Predictions of a model fitted to DFT for materials that may not exist (not calculations)

Task: estimate the ML-r2SCAN result for a film of SbSr on HfSiO$_{4}$, interfacial oxygen 7 nm⁻² (remark: a learned potential made the glass; this method failed a lab check).
Answer: effective work function 4.3 eV

Q: What does ML-r2SCAN give for a film of La$_{3}$Zr on HfO$_{2}$ (remark: a learned potential made the glass; this method failed a lab check)?
A: The effective work function is 3.3 eV.

Q: What does ML-r2SCAN give for a film of CuPt on SiO$_{2}$ (remark: a learned potential made the glass; this method failed a lab check)?
A: The effective work function is 4.7 eV.

Task: estimate the ML-r2SCAN result for LuSn on amorphous Al2O3 with 4.5 O/nm² between them (remark: a learned potential made the glass; this method failed a lab check).
Answer: effective work function 3.7 eV